Machine-learning estimates, not calculations

InP, complex of an interstitial carbon atom and a vacant phosphorus site by ML-predicted HSE06 (remark: shallow levels aren't counted) -> (+2/+1) charge transition level above the VBM 0.23 eV
4H-SiC, complex of an indium-for-carbon substitution and a copper-for-silicon substitution by estimated HSE06 (remark: shallow levels aren't counted) -> (-1/-2) charge transition level above the VBM 2.09 eV
beta-Ga2O3 in C2/m, No. 12, complex of an interstitial sodium atom and a sodium-for-gallium substitution by surrogate HSE06 -> pair binding energy (> 0 is attractive) for Na(Ga)^{•} + Na(i)^{•} -> (Na(Ga)–Na(i))^{••} 0.3 eV
monoclinic ZrO2 in P21/c, No. 14, complex of an interstitial lithium atom and a scandium-for-zirconium substitution by ML-HSE06 (remark: shallow levels aren't counted) -> (+1/0) charge transition level above the VBM 0.39 eV